Properties predicted by machine learning for materials that may not exist

ML-RPBE gives tetragonal MgPtGe3(100) surface (space group I4mm, no. 107) a DFT-RPBE adsorption energy E_ads of N of 0.33 eV. an ML model of the study of adsorption in HSE06+D4 (starting from r2SCAN+rVV10's structures) predicts that orthorhombic BaCu2SnS4(010) surface (space group I222, no. 23) has a HSE06+D4 adsorption energy of sulfur of 0.47 eV. an ML model of the study of adsorption in HSE06+D4 (starting from r2SCAN's structures) gives monoclinic Th3Mg7Mn3Cd3Pd12(110) surface (space group Pc, no. 7) a HSE06-D4 adsorption energy of HCOO of -3.17 eV. ML-RPBE predicts that hexagonal AlN(10-10) surface (space group P63mc, no. 186) has a DFT-RPBE adsorption energy E_ads of C of 3.66 eV. ML-RPBE predicts that orthorhombic Cr3GaGe(131) surface (space group Cmmm, no. 65) has a CO adsorption energy using the revised PBE functional of Hammer, Hansen and Nørskov of -1.51 eV. ML-RPBE predicts that monoclinic Ba2Sr2InAg2Mo2Pd2(11-1) surface (space group P2/m, no. 10) has a DFT-RPBE adsorption energy E_ads of N of -0.48 eV. ML-RPBE gives monoclinic LiCa3OsO6(101) surface (space group Cc, no. 9) a DFT-RPBE adsorption energy E_ads of C of 3.56 eV. an ML model of the study of adsorption in HSE06+D4 (starting from r2SCAN+rVV10's structures) predicts that the (111) surface of Ti2VMo (space group Fm-3m) has a HSE06-D4 adsorption energy of CO of -3.32 eV. ML-BEEF-vdW, on RPBE's structures gives the (001) surface of Cr5Si3 (space group P4/mmm) a H adsorption energy (BEEF-vdW) of -0.37 eV. ML-RPBE predicts that orthorhombic Ni2GaGe3(110) surface (space group C2221, no. 20) has a DFT-RPBE adsorption energy E_ads of H of 0.08 eV. ML-RPBE gives tetragonal La3Tc2Au(103) surface (space group P4/mmm, no. 123) a DFT-RPBE adsorption energy E_ads of N of -1.67 eV. ML-r2SCAN meta-GGA gives rhombohedral Ac2Ga2Te(0001) surface (space group R-3m, no. 166) a hydrogen adsorption energy calculated with the r²SCAN functional of -0.72 eV. ML-RPBE gives trigonal Sc3O4(10-10) surface (space group P321, no. 150) a DFT-RPBE adsorption energy E_ads of H of -0.91 eV. ML-RPBE gives orthorhombic UZr3Si4(110) surface (space group Cmmm, no. 65) a DFT-RPBE adsorption energy E_ads of H of -0.42 eV. ML-RPBE gives the (001) surface of Pd3PB2 (space group C2/m) a CO adsorption energy using the revised PBE functional of Hammer, Hansen and Nørskov of -0.46 eV. ML-RPBE predicts that orthorhombic Am4Sc28Ga7FeO24(010) surface (space group Cmcm, no. 63) has a DFT-RPBE adsorption energy E_ads of N of -0.75 eV. ML-RPBE predicts that hexagonal Sc4Y3(0001) surface (space group P6/mmm, no. 191) has a DFT-RPBE adsorption energy E_ads of H of -1.01 eV. ML-RPBE gives trigonal BaCd2As2(10-10) surface (space group P-3m1, no. 164) a CO adsorption energy using the revised PBE functional of Hammer, Hansen and Nørskov of -0.15 eV. an ML model of the study of adsorption in HSE06+D4 (starting from r2SCAN's structures) predicts that a (012)-oriented surface of monoclinic CoWO3(BO3) (space group P21/m, no. 11) has a HSE06+D4 adsorption energy of hydrogen of -1.60 eV. ML-r2SCAN meta-GGA gives cubic La2Y2Pt3(321) surface (space group I213, no. 199) a DFT-r2SCAN CO adsorption energy of -2.56 eV. ML-RPBE gives cubic MgSnN2(311) surface (space group Fd-3m, no. 227) a DFT-RPBE adsorption energy E_ads of H of -1.20 eV. an ML model of the study of adsorption in HSE06 (starting from r2SCAN+rVV10's structures) predicts that orthorhombic Ti4MnIr5(111) surface (space group Pmmm, no. 47) has a ΔE_ads(CO) at the HSE06 level of -2.14 eV. an ML model of the study of adsorption in HSE06 (starting from r2SCAN's structures) gives orthorhombic Cu2ZnSiS4(010) surface (space group Pmn21, no. 31) a hydrogen adsorption energy calculated with the HSE06 hybrid functional of 1.56 eV. ML-RPBE gives orthorhombic Y2GeP(010) surface (space group Cmcm, no. 63) a DFT-RPBE adsorption energy E_ads of H of -0.27 eV. ML-r2SCAN meta-GGA gives orthorhombic CaPt3Al2(110) surface (space group Cmmm, no. 65) a fluorine adsorption energy calculated with the r²SCAN functional of -2.24 eV. ML-r2SCAN meta-GGA predicts that the (101) surface of LuTiCl3 (space group Pnma) has a DFT-r2SCAN H2O adsorption energy of -0.98 eV. an ML model of the study of adsorption in HSE06+D4 (starting from r2SCAN's structures) predicts that a (110)-oriented surface of tetragonal NbO(PO4) has a HSE06+D4 adsorption energy of hydrogen of -0.06 eV. an ML model of the study of adsorption in HSE06+D4 (starting from r2SCAN's structures) predicts that orthorhombic ZnGa2O4(001) surface (space group Pnma, no. 62) has a HSE06+D4 adsorption energy of fluorine of 1.56 eV. an ML model of the study of adsorption in HSE06 (starting from r2SCAN+rVV10's structures) gives tetragonal SrCu2As2(110) surface (space group I4/mmm, no. 139) a hydrogen adsorption energy calculated with the HSE06 hybrid functional of 0.03 eV. ML-RPBE gives cubic Ta2MnBe(110) surface (space group Fm-3m, no. 225) a DFT-RPBE adsorption energy E_ads of Cl of -2.08 eV. ML-RPBE gives monoclinic C3AuSi3(001) surface (space group C2/m, no. 12) an OH adsorption energy using the revised PBE functional of Hammer, Hansen and Nørskov of -0.06 eV. ML-RPBE predicts that orthorhombic Sc5Al(010) surface (space group Cmmm, no. 65) has a DFT-RPBE adsorption energy E_ads of S of -3.77 eV.